{"formula": "AlCu3O6", "sg": "Cmmm", "case": "evaluated at temperature T = 300 K", "xc": "ML-r2SCAN meta-GGA", "isotopically pure lattice thermal conductivity [W/(m K)]": 19.1}